# Values estimated by a neural network for real and hypothetical materials

When a vacant Se site in ZnTlLiSe2 [C2/m] is calculated with ML-DD-RSH-CAM (remark: further charges may be stable), the (0/-) CTL above the VBM is 2.06 eV.
We ran ML-r2SCAN+rVV10 on a Cu2CdSiSe4(010) (Pmn21)/BaB2Se6(001) (Cmce) junction (remark: this method failed a lab check) and found that its separation work is 0.29 J/m².
When In3Li [Pbca] is calculated with ML-DFT-PBEsol, the ρ(300 K) is 18.5 uOhm cm.
We ran ML-DFT-r2SCAN on VTi8Hf3Sb8 [P1] and found that its plasma frequency ωp is 1.58 eV.
We ran ML-r2SCAN+rVV10 with HSE06 band edges on the InGa3N4(010) (Cm) [wurtzite (11-20)]/KAlF4(001) (P4/mbm) heterojunction and found that its valence band offset (film relative to the substrate) is 3.02 eV.
We ran ML-r2SCAN+rVV10 with HSE06 band edges on O on the Se site in K2Se2 (potassium diselenide) [P-62m] (at the chemical potential limit most favorable to the defect) (remark: further charges may be stable) and found that its defect formation enthalpy with the Fermi energy at midgap is 1.17 eV.
We ran ML-DFT-r2SCAN on Ga6GdBa4SbO17 [Cmmm] and found that its clamped-ion dielectric permittivity ε(∞) is 3.66.
We ran ML-DFT-PBEsol on GaCuMgNi [F-43m] and found that its formation energy from the elements is -0.24 eV per atom.
When glassy Si0.52Mg0.48O1.39N0.09 is calculated with an ML model of a learned potential, the density ρ is 2.64 g/cm^3.
When GeTiO4 [I-4] is calculated with ML-DFT-r2SCAN, the bulk modulus B0 is 11.0 GPa.
We ran ML-r2SCAN+rVV10 on a ZrC(100) contact to 1L-ZrSe2 and found that its energy per unit area to separate the interface into unrelaxed slabs is 0.80 J/m².
We ran ML-r2SCAN+rVV10 on Fm-3m BaF2(110) on P21/c Co2Al9(001) (remark: this method failed a lab check) and found that its separation work is 0.93 J/m².
We ran ML-DFT-r2SCAN on YRh on AlN(000-1) and found that its areal energy density of the interface is 1.67 J/m².
When the (110) face of GaIn2Rh [P42/mnm] is calculated with ML-RPBE, the DFT (RPBE) adsorption energy for O* is 0.23 eV.
When Sb18H13Br [P-1] is calculated with ML-DFT-HSE06, the estimated energy band gap is 1.48 eV.
When In3Mg2 [Fdd2] is calculated with ML-DFT-r2SCAN, the plasma frequency ωp is 6.42 eV.